formula & symmetry & functional & remark & top optical phonon [cm-1] \\
\hline
SrCu3Ti4O12 & Im-3 & ML-DFT-r2SCAN & without LO-TO splitting & 719 \\
SrCu4Sb2 & P4_2/mnm & ML-DFT-r2SCAN & without LO-TO splitting & 194 \\
Sr2CdF6 & P4_2/mnm & ML-r²SCAN+U & without LO-TO splitting & 443 \\
titanite-type CaAlSiO4F & - & ML-DFT-r2SCAN & without LO-TO splitting & 995 \\
Ba2Mg2Zn2TeO5 & Fdd2 & ML-DFT-r2SCAN & without LO-TO splitting & 649 \\
TiSn7O16 & Immm & ML-DFT-HSE06 & without LO-TO splitting & 794 \\
K2CoCr4O14·2H2O & P-1 & ML-r²SCAN+U & without LO-TO splitting & 3533 \\
GdOBr & P4/nmm & ML-DFT-r2SCAN & without LO-TO splitting & 513 \\